Machine-learning estimates, not calculations

Task: estimate the ML-predicted r2SCAN+rVV10 result for Fd-3m ZnAl2S4 (100) on a Fm-3m Rb2SnCl6 (100) substrate.
Answer: W_sep 0.25 J/m^2

Q: What does ML-predicted r2SCAN+rVV10 give for P63/m Ti3Se4 (11-20) on an I4/mmm Ba2PbO4 (110) substrate (remark: this method failed a lab check: work of separation)?
A: The W_sep is 1.08 J/m^2.

Task: estimate the ML-predicted r2SCAN+rVV10 result for Fm-3m Cu (100) on a P63/mmc Nb4AlC3 (0001) substrate.
Answer: W_sep 3.97 J/m^2

Task: estimate the ML-predicted r2SCAN+rVV10 result for Pm-3m CuAu3 (100) on an I4/mcm Fe2B (101) substrate.
Answer: W_sep 3.27 J/m^2

Task: estimate the ML-predicted r2SCAN+rVV10 result for Fm-3m SrSe (100) on a P21/c As2S3 (010) substrate.
Answer: W_sep 0.37 J/m^2

Q: What does ML-predicted r2SCAN+rVV10 give for P6/mmm SrPd5 (11-21) on a P-31c Ti6O (10-10) substrate?
A: The W_sep is 4.3 J/m^2.

Q: What does ML-predicted r2SCAN+rVV10 give for Fm-3m PtSn2(111) on F-43m GaP(111)B (remark: this method failed a lab check: work of separation)?
A: The W_sep is 1.46 J/m^2.

Q: What does ML-predicted r2SCAN+rVV10 give for the Ga (010)/ReB2 (10−10) interface (remark: this method has passed no lab check, and failed one on pairs that react)?
A: The W_sep is 3.13 J/m^2.

Task: estimate the ML-predicted r2SCAN+rVV10 result for Pnma CoB (210) on a Pnma Sb2S3 (101) substrate (remark: this method failed a lab check: work of separation).
Answer: W_sep 1.38 J/m^2

Task: estimate the ML-predicted r2SCAN+rVV10 result for I41md NbP (001) on an I4/mmm TiAl3 (101) substrate.
Answer: W_sep 3.76 J/m^2

Q: What does ML-predicted r2SCAN+rVV10 give for P6/mmm YSi2 (10-10) on a Fm-3m Na2Se (111) substrate (remark: this method failed a lab check: work of separation)?
A: The W_sep is 0.37 J/m^2.

Task: estimate the ML-predicted r2SCAN+rVV10 result for Pm-3m YAg (110) on a P42/nmc HfO2 (100) substrate (remark: this method failed a lab check: work of separation).
Answer: W_sep 2.58 J/m^2

Q: What does ML-predicted r2SCAN+rVV10 give for P4/mmm CuAu (001) on a Fd-3m Pd13Te3 (100) substrate?
A: The W_sep is 3.36 J/m^2.

Q: What does ML-predicted r2SCAN+rVV10 give for P63/mmc Tc(10-11) on P6/mmm AlB2(0001)?
A: The W_sep is 4.92 J/m^2.

Q: What does ML-predicted r2SCAN+rVV10 give for P63/mmc MgMoN2 (0001) on a R-3 NaBiO3 (0001) substrate?
A: The W_sep is 3.98 J/m^2.

Task: estimate the ML-predicted r2SCAN+rVV10 result for Cmce Ga (111) on a Pm-3m YbHg (100) substrate.
Answer: W_sep 2.29 J/m^2

Q: What does ML-predicted r2SCAN+rVV10 give for P6222 NbSi2(10-10) on P63/mmc Hf(10-10)?
A: The W_sep is 4.99 J/m^2.

Q: What does ML-predicted r2SCAN+rVV10 give for P21/m MoTe2 (001) on a Pmn21 Cu2MgSiSe4 (110) substrate (remark: this method failed a lab check: work of separation)?
A: The W_sep is 0.27 J/m^2.

Q: What does ML-predicted r2SCAN+rVV10 give for P63/mmc Ti2GaN (0001) on a Fm-3m Yb (110) substrate?
A: The W_sep is 2.06 J/m^2.

Task: estimate the ML-predicted r2SCAN+rVV10 result for P21/m NbSe3 (001) on a Pm-3m Ca3SnO (100) substrate (remark: this method failed a lab check: work of separation).
Answer: W_sep 1.32 J/m^2

Q: What does ML-predicted r2SCAN+rVV10 give for the Au (111)/TiB (101) interface (remark: this method has passed no lab check, and failed one on pairs that react)?
A: The W_sep is 2.88 J/m^2.

Task: estimate the ML-predicted r2SCAN+rVV10 result for Bi(0001) on AlF3(11−20) (rhombohedral trifluoride structure) (remark: this method failed a lab check: a work of adhesion's change between two substrates).
Answer: W_sep 0.21 J/m^2

Q: What does ML-predicted r2SCAN+rVV10 give for P42/mnm CrO2 (100) on an I4/mmm Ba2SnO4 (001) substrate (remark: this method failed a lab check: work of separation)?
A: The W_sep is 0.62 J/m^2.

Task: estimate the ML-predicted r2SCAN+rVV10 result for P6/mmm NdGa2(0001) on I222 Ag2BaSnSe4(010) (remark: this method failed a lab check: work of separation).
Answer: W_sep 2.35 J/m^2

Task: estimate the ML-predicted r2SCAN+rVV10 result for Im-3 IrAs3 (100) on a P63/mmc MoSe2 (0001) substrate.
Answer: W_sep 0.31 J/m^2

Q: What does ML-predicted r2SCAN+rVV10 give for P6/mmm MgB2 (10-10) on an I41/amd Sn (101) substrate?
A: The W_sep is 2.34 J/m^2.

Q: What does ML-predicted r2SCAN+rVV10 give for the Rh (001)/PdSi (111) interface (remark: this method has passed no lab check, and failed one on pairs that react)?
A: The W_sep is 4.41 J/m^2.

Q: What does ML-predicted r2SCAN+rVV10 give for Pm-3m ZrRh3 (110) on a Fm-3m Co (111) substrate?
A: The W_sep is 3.87 J/m^2.

Task: estimate the ML-predicted r2SCAN+rVV10 result for P63/mmc Lu (10-11) on a P63/mmc Re (0001) substrate.
Answer: W_sep 3.87 J/m^2

Q: What does ML-predicted r2SCAN+rVV10 give for Pnma MoGe2 (101) on a R-3m NaN3 (01-12) substrate (remark: this method failed a lab check: work of separation)?
A: The W_sep is 0.79 J/m^2.

Q: What does ML-predicted r2SCAN+rVV10 give for Pnma BaBr2 (100) on an I23 Bi12SiO20 (100) substrate?
A: The W_sep is 0.55 J/m^2.

Q: What does ML-predicted r2SCAN+rVV10 give for Ce(111) on ScPO4(100) (zircon structure) (remark: this method failed a lab check: a work of adhesion's change between two substrates)?
A: The W_sep is 1.23 J/m^2.